Crystal; Symmetry; System; Functional; Remark; Result
spinel Mg2SiO4; -; (111) slab, from the bulk band edges; ML-r²SCAN; -; ionization potential (IP) 4.49 eV
YPdSb; F-43m, no. 216; Si-for-Sb substitution (Si_Sb); ML-r2SCAN with HSE06 band edges; further charges may be stable; (0/1-) defect level above the top of the valence band 0.00 eV
K3Cu3As2; R-3m, no. 166; neutral As vacancy defect (Vac_As), As-rich conditions; ML-r2SCAN+rVV10; -; E_f 3.51 eV
CsTh2As3; P6_3/mmc, no. 194; -; ML-r2SCAN+rVV10; -; m_e* 0.48 m₀
SrCaAg2P2; P-3m1, no. 164; -; ML-HSE06; -; predicted bandgap energy 0.69 eV
Tl2Nb6AgCl18; P4/mbm; at 300 K; ML-r2SCAN+U; -; isotopically pure lattice thermal conductivity 0.57 W/mK
Y2Sc2Al2O; I4/mmm; -; ML-r²SCAN; -; modulus of rigidity 57 GPa
Cd6PdO8; Fm-3m; -; ML-r²SCAN; -; modulus of rigidity 51 GPa
Zn2AlAsO6; C2/c, no. 15; -; ML-r²SCAN; -; ε_s 10.3
Hf16Sb15; Cmcm, no. 63; -; ML-r²SCAN; -; ΔH_f -0.57 eV/atom
orthorhombic YGe(010)/stannite Cu2CdSnTe4(101); -; -; ML-r2SCAN+rVV10; this method failed a lab check; W_sep 1.53 J/m2
SrCoRuC5; C2/m, no. 12; -; ML-r2SCAN+U; without LO-TO splitting; highest phonon wavenumber at q = 0 (without LO–TO splitting) 1681 cm^-1
Na6MgZn2CdO10; P-1; -; ML-r2SCAN, quasi-harmonic to first order; -; mean linear thermal expansion coefficient at 300 K from r2SCAN 19.5 ppm/K
KAg2In3; Cmcm; -; ML-r²SCAN; -; free-carrier plasma frequency 3.20 eV
Si1−xGex (x = 0.90625)/InxAl1−xP (x = 0.5625) heterojunction, pseudomorphic on Ge(110); -; -; ML-HSE06 + SOC; this method failed a lab check; conduction band lineup (In0.5625Al0.4375P measured from Si0.09375Ge0.90625) 0.16 eV
Hf3Si2 on Ga2AsSb(110); -; -; ML-r²SCAN; -; γ_int 0.80 J/m2
RbAsSe3; P2_1, no. 4; (001) slab; an ML model of the study of adsorption in HSE06+D4 (starting from r2SCAN+rVV10's structures); -; adsorption energy of oxygen from HSE06 with the D4 dispersion correction 1.80 eV
BaCuSiO4; P63; (10-10) surface; ML-r²SCAN; -; surface formation energy 0.83 J/m2
Sb(0001) on SrO-ended SrTiO3(001) (cubic perovskite structure); -; -; ML-r2SCAN+rVV10 with HSE06 band edges; -; n-type Schottky barrier height 2.34 eV
amorphous Zn55Ta35W10 oxide; -; -; ML-r2SCAN with HSE06's shift; "a learned potential made the glass; this method failed a lab check"; predicted Tauc gap 4.27 eV
LaPd3Si; Imma, no. 74; -; ML-r²SCAN; -; predicted bandgap energy 0.00 eV
Li2CaTh2N4; R-3m, no. 166; -; ML-r2SCAN+rVV10; -; predicted bandgap energy 1.83 eV
Mg10Ag3Mo3Rh9Au7; Amm2, no. 38; -; ML-r²SCAN; -; ΔH_f -0.37 eV/atom
Au(111)/NbN(001) interface; -; -; ML-r2SCAN+rVV10; this method failed a lab check; W_sep 1.99 J/m2